Estimates for ideal, clean interfaces

With estimated r²SCAN+rVV10, we obtain for a Nb5Te4(100)/Bi2GeO5(100) stack (remark: this method failed a lab check: work of separation) a work of separation of 0.32 J/m².